These calculated values have been blurred a little, so none is exact

| compound | space group | system | method | remark | result |
|---|---|---|---|---|---|
| α-quartz SiO2 | - | diffusion of interstitial Cr, neutral charge state, unpaired electrons: 4 | approximate DFT-r2SCAN | - | migration energy barrier along the [0 0 1] direction 0.75 eV |
| tetragonal ZrO2 | - | diffusion of interstitial Cu, 1+ charge state | approximate DFT-r2SCAN | r2SCAN's barrier changed by -1.79 eV from the smaller supercell to the larger, so it may not be converged in the cell's size; With this defect the whole of the smaller supercell can distort from the tetragonal structure, and fall in r2SCAN by 0.7 eV; The lowest form's or the saddle's largest moves, in the smaller cell and then in HSE06, add up to over 0.8 Å, so HSE06's value is less sure | migration energy (Em) for three-dimensional transport 1.41 eV |
| bixbyite Y2O3 | - | diffusion of interstitial Mg, 2+ charge state | approximate DFT-r2SCAN | - | migration energy (Em) for three-dimensional transport 0.7 eV |
| ZnS | F-43m | Be migration by the interstitial mechanism, zinc-blende, charge +2 | approximate DFT-r2SCAN | - | migration energy (Em) for three-dimensional transport 1.13 eV |
| BeO | P63mc | In migration by the vacancy mechanism, wurtzite, on Be's site, paired with a vacancy of Be, charge -1 | approximate DFT-r2SCAN | - | E_mig within the (0 0 1) plane 2.07 eV |
| bixbyite In2O3 | - | vacancy-assisted diffusion of substitutional Zn on In sites, 4- charge state | approximate DFT-HSE06 | The guest and the vacancy have formal charges of one sign, so they may repel, and be kept together only by the definition | migration energy (Em) for three-dimensional transport 1.78 eV |
| CdTe | - | vacancy-assisted diffusion of substitutional Si on Cd sites, neutral charge state | approximate DFT-HSE06 | - | migration energy (Em) for three-dimensional transport 2.23 eV |
| garnet Y3Al5O12 | - | diffusion of interstitial Sb, 5+ charge state | approximate DFT-r2SCAN | In r2SCAN a form with the displaced host atom further from the guest, or the host further rearranged, lies up to 0.6 eV below the lowest compact form | migration energy (Em) for three-dimensional transport 2.38 eV |
| bulk 2H-MoS2 | - | diffusion of interstitial Co, neutral charge state, unpaired electrons: 1 | approximate DFT-r2SCAN | - | E_mig within the (0 0 1) plane 0.49 eV |
| WS2 | P63/mmc | As migration by the interstitial mechanism, bulk 2H, charge +1, unpaired electrons: 2 | approximate DFT-r2SCAN | r2SCAN's barrier changed by -0.22 eV from the smaller supercell to the larger, so it may not be converged in the cell's size | E_mig within the (0 0 1) plane 0.15 eV |
| ordered zinc-blende InGaAs2 | - | diffusion of interstitial Al, 3+ charge state | approximate DFT-r2SCAN | - | E_mig within the (0 0 1) plane 0.74 eV |
| GeO2 | P3121 | P migration by the interstitial mechanism, α-quartz, charge +5 | approximate DFT-HSE06 | - | migration energy barrier along the [0 0 1] direction 2.69 eV |
| θ-Al2O3 | - | vacancy-assisted diffusion of substitutional Si on Al sites, 2- charge state | approximate DFT-r2SCAN | - | migration energy barrier along the [0 1 0] direction 3.32 eV |
| rock-salt ZrN | - | vacancy-assisted diffusion of substitutional Cu on Zr sites | approximate DFT-r2SCAN | - | migration energy (Em) for three-dimensional transport 3.2 eV |
| NiSi2 | Fm-3m | O migration by the interstitial mechanism, fluorite-type | approximate DFT-r2SCAN | - | migration energy (Em) for three-dimensional transport 0.46 eV |
| hexagonal BN | - | diffusion of interstitial Hf, 2+ charge state, unpaired electrons: 2 | approximate DFT-HSE06 | - | E_mig within the (0 0 1) plane 1.12 eV |